These calculated values have been blurred a little, so none is exact

* rhombohedral lanthanum aluminate (R-3c), C_i diffusion, 4+ charge state: approximate r2SCAN Em in the (0 0 1) plane 1.68 eV